# Output of a DFT surrogate

Si0.8125Ge0.125Sn0.0625/Si0.71875Ge0.25Sn0.03125 on Ge(001) by ML-HSE06+SOC (remark: this method failed a lab check) => CBO (Si0.71875Ge0.25Sn0.03125 − Si0.8125Ge0.125Sn0.0625) 0.04 eV
Im-3m Ta(110) on F-43m GaAs(110) by ML-r2SCAN+rVV10 with HSE06 band edges (remark: this method failed a lab check) => barrier height ΦBn 0.46 eV
HgCuBTe3 (space group P-1) by ML-HSE06+SOC => effective mass of holes 0.38 m₀
NiK2Sb2(001) surface (space group Cmcm) by ML-r2SCAN meta-GGA => VBM depth below vacuum 2.54 eV
RuZr4N2 (space group Cmcm) by ML-r2SCAN meta-GGA => enthalpy of formation -1.32 eV per atom
ZnAl38Nb14Mn7 (space group Pm) by ML-r2SCAN meta-GGA => electron-phonon resistivity at 300 K 76 micro-ohm cm
Sr(111) on a Ta2C(01−11) substrate by ML-r2SCAN+rVV10 (remark: this method failed a lab check) => work of separation (WoS) 1.74 J/m²
V3Sr2Ca2 (space group R-3m) by ML-r2SCAN meta-GGA => plasma frequency ωp 2.01 eV